## rhombohedral Y<sub>2</sub>Sc<sub>2</sub>CS (R3m)
ML-r²SCAN results
bulk modulus −V(∂P/∂V): 69 GPa

## GePtAl (P-62m)
ML-r²SCAN results
volume per atom: 16 A^3/atom